- Sm₄Tm₂Fe₃Ge₁₂ (Amm2): ML-DFT-r2SCAN C_abs/V of a small sphere in water (400–700 nm) 12.6 μm²/μm³
- BaAg₂SiO₄ (I222): ML-DFT-r2SCAN predicted hydrostatic deformation potential of the gap (dE_g/dlnV) -0.35 eV
- Sc₃CuO₂S₃ (Pnma), 300 K: ML-DFT-r2SCAN isochoric heat capacity Cv 2.27 MJ/(m³ K)
- Pt₃Sn₂Hf (Cmcm): ML-DFT-r2SCAN plasma frequency along the direction where it is highest 5.18 eV
- Re₆P₁₃ (R-3): ML-DFT-r2SCAN magnetic moment 0.000 μ_B/atom
- Li₂CdGeTeSe₃ (Cm): ML-r2SCAN+rVV10 longitudinal sound velocity 3.39 km/s
- SrAg₂GaSi (I4mm): ML-DFT-r2SCAN interband part of Im ε(ω) at a photon energy of 5 eV 5.70
- Li2YScMo4O16 (C2/m): ML-r2SCAN with spin–orbit coupling r2SCAN band gap with spin-orbit coupling 3.68 eV
- Sc₁₅Pd₂Au (Pn-3): ML-DFT-r2SCAN density of states at the Fermi level with spin-orbit coupling 0.93 per eV per atom
- Lu₄Ni₂SnGeO₁₂ (P-1): ML-r2SCAN+U linear pressure coefficient of Eg 15 meV/GPa
- Ni₃Pd₄Zn (P4/mmm): ML-DFT-r2SCAN C66 53.7 GPa
- CdGe₃S₄ (Pm): ML-r2SCAN+rVV10 vibrational free energy at 600 K -160 meV per atom